| Formula | Symmetry | Method | Rigidity modulus [GPa] |
|---|---|---|---|
| monoclinic C2H6SeSCl2 | #8 | ML-r²SCAN | 4.3 |
| orthorhombic Ru8AgCu8In | #38 | ML-r²SCAN | 71 |